Machine-learning estimates for materials that may not exist (not first-principles results):

Crystal & Theory & Remark & Schottky barrier height for electrons [eV] \\
\hline
V(111) on top of SnSe$_{2}$(0001) & ML-r2SCAN+rVV10 with HSE06 band edges & this method failed a lab check & 0.20 \\